Q: What does ML-DFT-r2SCAN give for NpB12H12 (P-4m2)?
A: The electronic permittivity by r2SCAN is 4.68.

Task: estimate the ML-DFT-r2SCAN result for Al(SO4)(OH) (C2/c).
Answer: bulk modulus 91 GPa

Task: estimate the ML-r²SCAN with HSE06's shift result for amorphous silicon calcium boron aluminum oxynitride (Ca/(Si+Ca+B+Al) = 0.3, B/(Si+Ca+B+Al) = 0.19, Al/(Si+Ca+B+Al) = 0.12, N/(N+O) = 0.34) (remark: a learned potential made the glass; this method failed a lab check).
Answer: predicted Tauc gap 5.20 eV

Q: What does ML-DFT-r2SCAN give for the RhO$_{2}$/ZnO (10$\bar{1}$0) interface?
A: The interface energy is 1.48 J/m².

Task: estimate the ML-r²SCAN+rVV10 with HSE06 band edges result for monolayer HfSe2 on Al(110) (remark: this method failed a lab check).
Answer: electron barrier 0.20 eV

Task: estimate the ML-DFT-r2SCAN result for Ba$_{2}$CdGe$_{5}$Sb$_{2}$Te$_{2}$ (P$\bar{1}$, #2).
Answer: energy of formation -0.54 eV per atom

Q: What does ML-r²SCAN+rVV10 with HSE06 band edges give for α-In$_{2}$Se$_{3}$ monolayer (tetrahedral In down)/Fe (100) (remark: this method failed a lab check)?
A: The electron barrier is 0.38 eV.

Q: What does ML-DFT-r2SCAN give for the (110) face of La$_{5}$H$_{10}$I$_{6}$N$_{5}$Cl$_{4}$ (I$\bar{4}$, #82)?
A: The ionization potential is 6.32 eV.

Task: estimate the ML-r²SCAN with HSE06 band edges result for cadmium on the scandium site in Ca$_{7}$Ti(ScO$_{3}$)$_{6}$ (R$\bar{3}$, #148) (in the growth that favours it most) (remark: further charges may be stable).
Answer: formation energy with Fermi level in mid gap 0.18 eV

Q: What does ML-DFT-r2SCAN give for Ba$_{2}$Sr(PO$_{4}$)$_{2}$ (R$\bar{3}$m, #166)?
A: The hole mass is 3.8 m_e.

Task: estimate the ML-DFT-r2SCAN result for the (10$\bar{1}$) face of Ba$_{20}$LiGe$_{6}$H$_{2}$N$_{21}$ (P$\bar{1}$, #2) (from the bulk band edges).
Answer: ionization potential 2.00 eV

Task: estimate the ML-r²SCAN+rVV10 result for Im-3m Nb(110) on Pm-3m Cu3Au(100) (remark: this method failed a lab check).
Answer: work of separation 3.98 J/m²